Surrogate-model predictions for materials that may not exist.

[ML-r²SCAN+rVV10] TiTe₂ contact to PdSe₂ monolayer: unrelaxed separation energy per unit area = 0.27 J/m²
[ML-r²SCAN+rVV10] Hf(101̄0) contact to MoS₂ monolayer: unrelaxed separation energy per unit area = 3.59 J/m²